Rough figures, taken from calculations and perturbed at random

compound & system & theory & remark & result \\
\hline
monoclinic HfO2 & In substituting for Hf adjacent to Ca on the Hf sublattice & approximate HSE06 & the host may rearrange around Ca_Hf–In_Hf(-1); the host may rearrange around Ca_Hf(0) & binding energy (attraction positive) for Ca_Hf(0) + In_Hf(-1) → Ca_Hf–In_Hf(-1) 0.45 eV \\
α-Al2O3 & complex of C at a site normally held by O and C at a site normally held by O at nearest-neighbour separation & approximate HSE06 & a level of C_O–C_O may be missing & binding energy for C_O(0) + C_O(+1) → C_O–C_O(+1) 4.81 eV \\